Surrogate-model predictions

Fm-3m Al(100) on Fdd2 Ba3P4(100) was studied in estimated r2SCAN+rVV10 (remark: this method failed a lab check: work of separation), where its work of separation equals 1.18 J/m². Ti$_{2}$C (100) (Fd-3m) on a CaPtO$_{3}$ (011) (Cmcm) substrate was studied in estimated r2SCAN+rVV10 (remark: this method failed a lab check: work of separation), where its work of separation equals 5.08 J/m².